In place of calculations or measurements, all entries below give a machine-learned model's estimate of what the named method would yield. Some random noise has been added.

We consider the Al₃Sc(111)/rhombohedral oxyfluoride-type YOF(0001) junction incorporating C at 0.25 monolayer coverage (remark: this method failed a lab check: a work of adhesion's change between two substrates), for which the ML-estimated r2SCAN+rVV10 film-substrate work of separation (including relaxation, with the impurity remaining on the surface where it is more stable) is about 0.7 J/m2.
Turning to the Sn-on-Si substitution at the interface of Sc on SiGe(100) (remark: an idealized interface), the ML-estimated DFT (r2SCAN) interface segregation energy (referenced to the dopant inside the semiconductor, negative if the best interface site attracts it) amounts to -0.1 eV.
For a single Ti adatom and an added S atom on top of the layer side by side in ML MoSe₂ (remark: all defects neutral), the pairwise binding energy at the ML-estimated hybrid DFT (HSE06) level of theory is about 3.4 eV.
ML-estimated hybrid DFT (HSE06) puts the pair binding energy (energy cost of separating the pair) for neutral defects for the complex formed by a Mn interstitial and substitutional Fe in diamond-cubic germanium (No. 227) at about 2.15 eV.
